Dy2Y4Tm3Th6Pb5 in P4/nmm, no. 129 by ML-r2SCAN (remark: 4f levels left out) → estimated band gap Eg 0.00 eV
scandium iron palladium nitride Sc9FePd5N4 in P21, no. 4 by ML-r2SCAN → estimated band gap Eg 0.00 eV